Calculated results with some random noise added

Within approximate HSE06, Al on Si's site next to C on Si's site in α-quartz SiO2 in P3221 is found to have a pairing energy (Al_Si^0 + C_Si^0 → (Al_Si–C_Si)^0, positive means attraction) of 1.29 eV.

Within approximate HSE06, the S-Ge pair (S_N–Ge_Ga) in GaN is found to have a pairing energy (Ge_Ga^+ + S_N^+ → (Ge_Ga–S_N)^2+, positive means attraction) of -0.94 eV.

The Ga-Cl pair (Ga_Si–Cl_C) in 4H-SiC in #186 was studied in approximate HSE06, where its pairing energy (Cl_C^3+ + Ga_Si^- → (Cl_C–Ga_Si)^2+, positive means attraction) equals 1.64 eV.

The vacancy-F pair (V_O–F_O) in A-La2O3 was studied in approximate HSE06, where its double acceptor level (-/2-) above E_v equals 5.5 eV.